ML estimates for real and hypothetical materials:

Calculations on the Ag(110)/1L-arsenene junction with ML-r2SCAN+rVV10 yield an unrelaxed work of adhesion of 0.8 J/m^2. Calculations on the point defect V_Sr in MgSr2Sb2 (space group #72) (in the growth that favours it most) with ML-r2SCAN+rVV10 with HSE06 band edges (remark: further charges may be stable) yield a formation energy for EF in the middle of the band gap of 1.2 eV.